ML estimates for possibly hypothetical materials.

With ML-HSE06 + SOC, we obtain for the InxAl1−xAs (x = 0.8125)/MgS1−xSex (x = 0.9375) interface grown on GaSb(001) (remark: this method failed a lab check) an electron barrier from the first layer into the second of 1.06 eV.
With ML-HSE06 + SOC, we obtain for the GaAs1−xSbx (x = 0.3125)/AlxGa1−xAs (x = 0.125) interface grown on GaAs(110) (remark: this method failed a lab check) an electron barrier from the first layer into the second of 0.00 eV.
Calculations on the ZnSe/ZnxMg1−xS (x = 0.9375) interface grown on Zn0.4375Mg0.5625S(110) with ML-HSE06 + SOC (remark: this method failed a lab check) yield an electron barrier from the first layer into the second of 0.00 eV.
With ML-HSE06 + SOC, we obtain for the In0.6875Ga0.3125As0.125P0.875/ZnxMg1−xSe (x = 0.9375) interface grown on Ge(110) (remark: this method failed a lab check) an electron barrier from the first layer into the second of 0.15 eV.
With ML-HSE06 + SOC, we obtain for Zn0.3125Mg0.6875S0.625Se0.375/Si0.125Ge0.875 on GaAs(001) (remark: this method failed a lab check) an electron barrier from the first layer into the second of -0.22 eV.
With ML-HSE06 + SOC, we obtain for the Ge/GaAs1−xSbx (x = 0.5625) interface grown on In0.5Ga0.5As(110) (remark: this method failed a lab check) an electron barrier from the first layer into the second of 0.51 eV.
With ML-HSE06 + SOC, we obtain for the GaAs1−xSbx (x = 0.0625)/AlxGa1−xAs (x = 0.875) interface grown on GaAs(110) (remark: this method failed a lab check) an electron barrier from the first layer into the second of 0.18 eV.
With ML-HSE06 + SOC, we obtain for GaAs0.1875P0.8125/AlAs0.6875P0.3125 on GaAs(001) (remark: this method failed a lab check) an electron barrier from the first layer into the second of -0.16 eV.